Neural-network predictions for real and hypothetical materials.

crystal & functional & remark & unrelaxed work of separation [J/m²] \\
\hline
crystalline Os3Nb on amorphous ZrO2 & ML-r2SCAN & a learned potential made the glass & 2.94 \\
amorphous Al2O3 covered by crystalline V3AlN4, with 2 interfacial O atoms per nm² & ML-r2SCAN & a learned potential made the glass & 2.68 \\
crystalline HfMoC2 on amorphous Al2O3 & ML-r2SCAN & a learned potential made the glass & 1.42 \\
amorphous HfO2 covered by Ni3Sb & ML-r2SCAN & a learned potential made the glass & 0.59 \\
amorphous HfO2 covered by crystalline ScZr, with 2 interfacial O atoms per nm² & ML-r2SCAN & a learned potential made the glass & 4.16 \\
amorphous HfO2 covered by largely disordered CdPt & ML-r2SCAN & a learned potential made the glass & 1.41 \\
MnV on amorphous Al2O3 & ML-r2SCAN & a learned potential made the glass & 2.67 \\
Ag3Ti on amorphous HfO2 & ML-r2SCAN & a learned potential made the glass & 1.75 \\
amorphous Al2O3 covered by Ga3W & ML-r2SCAN & a learned potential made the glass & 0.64 \\
amorphous ZrO2 covered by Fe3Ta & ML-r2SCAN & a learned potential made the glass & 3.03 \\
amorphous HfO2 covered by CaNb & ML-r2SCAN & a learned potential made the glass & 2.85 \\
amorphous SiO2 covered by crystalline TaTiN2 & ML-r2SCAN & a learned potential made the glass & 0.42 \\
Re3Mn on amorphous ZrO2 with 2 O/nm² between them & ML-r2SCAN & a learned potential made the glass & 2.93 \\
crystalline Ti3TaN4 on amorphous HfO2 with 4.5 O/nm² between them & ML-r2SCAN & a learned potential made the glass & 4.66 \\
amorphous Al2O3 covered by Os3Ta, with 7 interfacial O atoms per nm² & ML-r2SCAN & a learned potential made the glass & 1.93 \\
amorphous HfO2 covered by Hf3Zn & ML-r2SCAN & a learned potential made the glass & 3.50 \\